Estimated by a model fitted to DFT

Q: What does ML-predicted HSE06 give for the beryllium-selenium pair ($\mathrm{Be_{Hf}}$–$\mathrm{Se_{O}}$) in m-HfO$_2$?
A: The binding energy (isolated defects minus complex) for $\mathrm{Be_{Hf}}^{0}$ + $\mathrm{Se_{O}}^{+4}$ -> ($\mathrm{Be_{Hf}}$–$\mathrm{Se_{O}}$)$^{+4}$ is 5.38 eV.

Task: estimate the ML-HSE06 result for Sb migration by the interstitial mechanism in ZrO2 in P42/nmc (tetragonal, charge +5).
Answer: migration barrier 2.91 eV

Task: estimate the ML-predicted HSE06 result for the hafnium-selenium pair ($\mathrm{Hf_{Al}}$–$\mathrm{Se_{O}}$) in θ-Al$_2$O$_3$ in C2/m, #12.
Answer: binding energy (isolated defects minus complex) for $\mathrm{Hf_{Al}}^{+1}$ + $\mathrm{Se_{O}}^{+1}$ -> ($\mathrm{Hf_{Al}}$–$\mathrm{Se_{O}}$)$^{+2}$ -0.52 eV

Task: estimate the ML-predicted HSE06 result for the magnesium-selenium pair ($\mathrm{Mg_{C}}$–$\mathrm{Se_{C}}$) in 4H-CSi.
Answer: binding energy (isolated defects minus complex) for neutral defects 3.6 eV

Task: estimate the ML-estimated HSE06 result for vacancy-mediated zirconium diffusion on the gallium sublattice in hexagonal GaN in P6$_3$mc, #186 (wurtzite, q = -2).
Answer: migration barrier 2.46 eV

Q: What does surrogate HSE06 give for the lithium-hydrogen pair ($\mathrm{Li_{Ga}}$–$\mathrm{H_{i}}$) in zinc-blende AsGa?
A: The binding energy (isolated defects minus complex) for $\mathrm{Li_{Ga}}^{-2}$ + $\mathrm{H_{i}}^{+1}$ -> ($\mathrm{Li_{Ga}}$–$\mathrm{H_{i}}$)$^{-1}$ is 1.35 eV.

Q: What does ML-HSE06 give for interstitial H next to interstitial Na in β-Ga2O3 in C2/m?
A: The binding energy (isolated defects minus complex) for $\mathrm{H_{i}}^{+1}$ + $\mathrm{Na_{i}}^{+1}$ + 2 e⁻ -> ($\mathrm{H_{i}}$–$\mathrm{Na_{i}}$)$^{0}$ is 0.01 eV.

Task: estimate the surrogate HSE06 result for the carbon-beryllium pair ($\mathrm{C_{Si}}$–$\mathrm{Be_{i}}$) in c-Si.
Answer: binding energy (isolated defects minus complex) for $\mathrm{C_{Si}}^{0}$ + $\mathrm{Be_{i}}^{+2}$ -> ($\mathrm{C_{Si}}$–$\mathrm{Be_{i}}$)$^{+2}$ -0.11 eV

Task: estimate the estimated HSE06 result for I on O's site next to N on O's site in alpha-quartz SiO2 in P3221 (remark: shallow levels aren't counted).
Answer: E$_c$ − ε(+2/+3) 7.54 eV

Task: estimate the ML-estimated HSE06 result for Mg on B's site next to Zn on B's site in h-BN.
Answer: binding energy (isolated defects minus complex) for $\mathrm{Mg_{B}}^{-1}$ + $\mathrm{Zn_{B}}^{-1}$ -> ($\mathrm{Mg_{B}}$–$\mathrm{Zn_{B}}$)$^{-2}$ -0.96 eV

Q: What does estimated HSE06 give for the arsenic-antimony pair ($\mathrm{As_{Si}}$–$\mathrm{Sb_{Si}}$) in β-N$_4$Si$_3$ in P6$_3$/m, #176 (remark: shallow levels aren't counted)?
A: The E$_c$ − ε(0/+2) is 3.07 eV.

Task: estimate the ML-r2SCAN result for interstitial ruthenium ($\mathrm{Ru_{i}}$) diffusion in cubic TeZn in F$\bar{4}$3m, #216 (zinc-blende, q = 0).
Answer: migration barrier 0.91 eV